{"formula": "Li4TcH5", "sg": "I4/m, No. 87", "xc": "ML-r²SCAN", "hole effective mass [m_0]": 2.35}
{"formula": "Li2Mg3ThS6", "sg": "C2, No. 5", "xc": "ML-r²SCAN", "hole effective mass [m_0]": 1.42}
{"formula": "AsVO5", "sg": "C2/c", "xc": "ML-r²SCAN", "hole effective mass [m_0]": 3.4}
{"formula": "K2PbZn2Se4", "sg": "C2/m", "xc": "ML-r2SCAN+rVV10", "hole effective mass [m_0]": 0.83}
{"formula": "KBa2PaS5", "sg": "Pmn21, No. 31", "xc": "ML-r2SCAN+rVV10", "hole effective mass [m_0]": 1.89}
{"formula": "KBe2B3O7", "sg": "C2/c", "xc": "ML-r²SCAN", "hole effective mass [m_0]": 6.5}
{"formula": "Ca11Al4V4O27", "sg": "P321", "xc": "ML-r²SCAN", "hole effective mass [m_0]": 6.3}
{"formula": "Mg3CoO4", "sg": "R-3m, No. 166", "xc": "ML-r²SCAN", "hole effective mass [m_0]": 7.7}
{"formula": "FeBe3H4", "sg": "P21, No. 4", "xc": "ML-r²SCAN", "hole effective mass [m_0]": 4.1}
{"formula": "Li3AlRh2O6", "sg": "C2/m, No. 12", "xc": "ML-r²SCAN", "hole effective mass [m_0]": 5.1}
{"formula": "CsInAs4", "sg": "P3m1, No. 156", "xc": "ML-r2SCAN+rVV10", "hole effective mass [m_0]": 0.56}
{"formula": "Rb2MoVF6", "sg": "P1", "xc": "ML-r2SCAN+U", "hole effective mass [m_0]": 26.0}
{"formula": "Li5Ta2N5", "sg": "C2/m, No. 12", "xc": "ML-r²SCAN", "hole effective mass [m_0]": 1.01}
{"formula": "C6F5GdN2O2S", "sg": "P21/c, No. 14", "xc": "ML-r2SCAN+rVV10", "hole effective mass [m_0]": 6.5}
{"formula": "C2H5BrN6PbS", "sg": "P21/c, No. 14", "xc": "ML-r2SCAN+rVV10", "hole effective mass [m_0]": 3.9}
{"formula": "C14H12O4S", "sg": "I4/m, No. 87", "xc": "ML-r2SCAN+rVV10, averaged at 300 K", "average hole effective mass [m_0]": 8.4}